# Machine-learning estimates (not first-principles results)

Task: estimate the ML-DFT (r2SCAN) result for Y₄AsSe₂ in Cmcm, orthorhombic.
Answer: bulk elastic modulus 76 GPa

Task: estimate the ML-r2SCAN+rVV10 result for Pt(110)/1L-MoTe₂.
Answer: unrelaxed W_sep 1.77 J/m^2